Machine-learned estimates follow: all values approximate what the named method would give, and none is a calculation or measurement. Some random noise has been added.

For the binding energy of interstitial Pt directly beside Sc substituting for Al in rhombohedral LaAlO3 (remark: all defects neutral), ML-estimated HSE06 yields 1.0 eV.
We report the ML-estimated r2SCAN minimum segregation energy (interface minus semiconductor interior, at the most favourable site) for the Zr interstitial placed at the Pt2Ge-on-Si(111) interface (remark: an idealized interface) as -2.36 eV.
The binding energy (neutral pair relative to its separate neutral parts, positive if bound) for zinc-blende GaAs containing Ba at a site normally held by Ga and an extra Au atom between lattice sites as nearest neighbours, according to ML-estimated HSE06, is about 1.26 eV.
Property: binding energy (neutral pair relative to its separate neutral parts, positive if bound); system: silicon with one Mn atom in an interstitial position sitting right next to a single Re atom replacing Si; ML-estimated HSE06 value: 1.96 eV.
The entry for an overlayer of Pt(111) on B-type pentoxide-type Nb2O5(111) with H impurities at 1.3e15 cm⁻² at the buried interface (remark: not checked against measurements) records the ML-estimated r2SCAN relaxed interfacial work of separation as 0.15 J/m².
The table lists the ML-estimated HSE06 binding energy (drop in energy from two distant neutral defects to one neutral pair) for the nearest-neighbour configuration of the Zn_Ge substitutional defect and one Cr atom in place of a host Ge atom in germanium as -0.2 eV.
The short answer is that the ML-estimated r2SCAN relaxed adhesion energy (work per area to split the interface, minimized over which surface keeps the impurity) for the interface between Mo(110) and SrO-ended SrTiO3(001) (cubic perovskite structure) containing 8.2 atoms/nm² of N (remark: not checked against measurements) is 1.0 J/m2.
The ML-estimated HSE06 interstitial binding energy (relative to the existing neutral cluster and a distant neutral interstitial, positive if bound) for the vacancy-centred InV cluster in Si after capturing an interstitial Cr atom is 2.06 eV.
